crystal & symmetry & functional & remark & result \\
\hline
GaN (0001)/Nb3Ge interface & - & ML-r²SCAN & - & energy per unit interface area 0.8 J m-2 \\
IrPd2Ni2Sb & I422 & ML-PBEsol & - & bulk modulus B0 213 GPa \\
SrIn6Nb4O20 & No. 2 & ML-r²SCAN & - & static dielectric constant 35 \\
ZrSc2Ni3 & No. 123 & ML-r²SCAN & - & plasma frequency 5.5 eV \\
Pd2SeP4S2 & C2 & ML-r2SCAN+rVV10 & - & enthalpy of formation -0.3 eV per atom \\
junction between In0.5Al0.5As0.6875P0.3125 and GaAs1−xSbx (x = 0.5) (substrate: In0.1875Al0.8125As(001)) & - & ML-HSE06 + spin-orbit coupling & this method failed a lab check & CBO (GaAs0.5Sb0.5 relative to In0.5Al0.5As0.6875P0.3125) -0.1 eV \\
amorphous Nb60Ti34Ge6 oxide & - & ML-r2SCAN+rVV10 & a learned potential made the glass & dens. 4.2 g/cm^3 \\
Co2AlSi2 & No. 12 & ML-r²SCAN & - & bulk modulus B0 188 GPa \\